These calculated values have been blurred a little, so none is exact

compound	case	theory	remark	thermodynamic charge transition level (0/-1) from the valence band [eV]
m-HfO2	Sr_Hf substitutional defect and one Al atom in place of a host Hf atom on neighbouring sites	approximate HSE06	the host may rearrange around Al_Hf–Sr_Hf(0); the host may rearrange around Al_Hf–Sr_Hf(-1)	0.82